# Surrogate-model predictions for materials that may not exist (not calculations)

Calculations on C2H2Cl2N2CaTe2 (space group No. 19) with ML-r2SCAN+rVV10 yield a speed of sound (transverse waves) of 1.66 km s⁻¹.

Calculations on C9H6CoF8O2 (space group C2) with ML-r2SCAN+rVV10 yield an average elastic wave velocity vm of 2.07 km s⁻¹.

Calculations on Na2ZrBi2O6 (space group Cm) with ML-r2SCAN+U yield a V/N of 15.3 A^3/atom.

With ML-r2SCAN+rVV10, we obtain for C20H22CdAs8O6 (space group No. 2) a bulk modulus (K) of 11 GPa.